These calculated values have been blurred a little, so none is exact.

The approximate hybrid DFT (HSE06) functional places the migration barrier along [0 1 0] for Fe migration by the interstitial mechanism in InGaZnO4 (P2/m, ordered crystalline, charge +3, unpaired electrons: 5) at about 1.6 eV.
When 1L-palladium disulfide/1L-molybdenum sulfide selenide is treated with approximate r²SCAN+rVV10 with HSE06 band edges, the conduction band discontinuity ΔE_c (positive if higher in PdS2) is about -0.1 eV.
With approximate DFT (r2SCAN), the unrelaxed work of separation for Cd3Ir in contact with a-Al2O3 (remark: a learned potential made the glass) is 0.9 J/m^2.
We consider the complex formed by a vacant N site and B incorporated on the Si sublattice (Va(N)–B(Si)) in sinoite (disilicon dinitride oxide) (remark: B_Si–v_N(+2) can rearrange into a lower defect; B_Si–v_N can rearrange into a lower defect), for which the approximate DFT (r2SCAN) E(2+/0) - E_VBM is 1.17 eV.
According to approximate hybrid DFT (HSE06), the association energy (neutral pair from neutral constituents, > 0 is attractive) for the complex formed by Y incorporated on the Hf sublattice and W incorporated on the Hf sublattice (Y(Hf)–W(Hf)) in baddeleyite-type hafnium oxide equals about 3.2 eV.
For the complex formed by F incorporated on the O sublattice and Al incorporated on the Hf sublattice (F(O)–Al(Hf)) in polar orthorhombic hafnium oxide (Pca2_1), approximate hybrid DFT (HSE06) gives the metastable E_CBM - E(1-/2-) as about 0.3 eV.
As for 1L-MoSSe/1L-zirconium disulfide, the conduction band discontinuity ΔE_c (positive if higher in MoSSe) with approximate r²SCAN+rVV10 with HSE06 band edges comes out at 1.46 eV.
Entry for the Co–vacancy pair moving on the W sublattice in tungsten (W) (Im-3m, bcc): approximate DFT (r2SCAN) E_form(vacancy) = about 3.7 eV.
Density functional theory with approximate PBE0 puts the E(1+/0) - E_VBM for Fe incorporated on the Ga sublattice (Fe(Ga)) in monoclinic gallium oxide at about 0.74 eV.
This section concerns 4H-SiC covered by a-Sc0.9Si0.1O1.55 (remark: a learned potential made the glass), whose valence-band offset ΔE_v (barrier for holes from 4H-SiC into Sc0.9Si0.1O1.55) in approximate r²SCAN with hybrid band edges is 2.1 eV.
Property: association energy (neutral pair from neutral constituents, > 0 is attractive); system: the complex formed by a vacant Ti site and Nb incorporated on the Ti sublattice (Va(Ti)–Nb(Ti)) in tetragonal strontium titanate (I4/mcm) (remark: sensitive to the host's soft mode; the perfect host can distort, which the reference lacks; the host may rearrange around Nb_Ti–v_Ti(0); Nb_Ti–v_Ti can rearrange into a lower defect; the host may rearrange around v_Ti(0); v_Ti can rearrange into a lower defect); approximate hybrid DFT (HSE06) value: 1.23 eV.
For the association energy (neutral pair from neutral constituents, > 0 is attractive) for the complex formed by a vacant N site and Cd incorporated on the Ga sublattice (Va(N)–Cd(Ga)) in wurtzite gallium nitride, the approximate hybrid DFT (HSE06) value is about 4.4 eV.
